Throughout this document, values are a machine-learned model's estimates of what the named functional would produce, not calculations or measurements. Some random noise has been added.

The predicted association energy (energy released on pairing, with all species neutral) for an extra Nb atom between lattice sites and the F_i defect side by side in SiGe, ordered as zinc blende (the real alloy is random), using ML-HSE06, is about 1.3 eV.
[ML-HSE06] The interstitial trapping energy (energy before capture minus energy after, neutral charge states throughout) for interstitial Na trapped by a complex of one vacancy and two S on adjoining lattice sites in germanium is 2.0 eV.
The pair binding energy (energy of the isolated neutral defects minus that of the neutral pair) obtained with ML-HSE06 for the Cl interstitial paired with the Hf-on-Si substitution at nearest-neighbour distance in silicon is about 2.62 eV.
The ML-HSE06 data give the pair binding energy (neutral charge states, negative if unbound) for the Co_i defect directly beside an interstitial Mo atom in germanium as 1.38 eV.
For a pair of adjacent defects in SiGe comprising an interstitial Zn atom and Ag at an interstitial site, ML-HSE06 gives the pair binding energy (neutral charge states, negative if unbound) as about 0.82 eV.
The pair stabilization energy (energy saved by combining two neutral defects into a neutral complex) that ML-HSE06 assigns to a complex of the C_i defect and a vacancy on the Ge sublattice at nearest-neighbour separation in SiGe, ordered as zinc blende (the real alloy is random) is 3.2 eV.
We consider the nearest-neighbour pair of Pd at a site normally held by Ge and a substitutional La atom in Ge (Fd-3m), for which the ML-HSE06 binding energy (neutral pair relative to its separate neutral parts, positive if bound) is 2.0 eV.
The binding energy obtained with ML-HSE06 for P occupying one Ge site as a nearest neighbour of Co on the Ge sublattice in Ge (Fd-3m) (remark: all defects neutral) is about 1.62 eV.
Q: What is the ML-HSE06 interstitial-to-cluster binding energy for a single C interstitial added to the vacancy-dopant cluster BV in silicon (remark: all defects neutral)? A: 5.74 eV.
Applied to the complex formed when the Zr interstitial joins the Se3V cluster in Si (Fd-3m), ML-HSE06 gives the neutral-interstitial binding energy as 2.1 eV.
Question: For a cluster of one Te and one Ge substituted next to a vacancy in silicon, what is the total binding energy (neutral cluster relative to all its separate neutral parts, positive if bound) in ML-HSE06? Answer: 3.3 eV.
ML-HSE06 predicts the defect-defect binding energy for the first-neighbour pair formed by substitutional Ca and Al occupying one Si site in Si (Fd-3m) (remark: all defects neutral) to be about 1.0 eV.
For reference, the ML-HSE06 pair binding energy (neutral charge states, negative if unbound) for H at a site normally held by Ge and one C atom in place of a host Ge atom in adjacent positions in the germanium lattice is 0.50 eV.
Checked the ML-HSE06 neutral binding energy (referenced to the two isolated neutral defects, positive if pairing is favoured) for one Sc atom in place of a host Si atom paired with an interstitial Co atom at nearest-neighbour distance in SiGe, ordered as zinc blende (the real alloy is random) and got about 1.2 eV.
For the neutral-state binding energy of the first-neighbour pair formed by vanadium occupying one Si site and Li substituting for Si in Si, ML-HSE06 yields 2.8 eV.
Turning to silicon containing an interstitial Zr atom attached to a vacancy with four Ga on neighbouring lattice sites (remark: all defects neutral), the ML-HSE06 incremental interstitial binding energy amounts to about 1.83 eV.
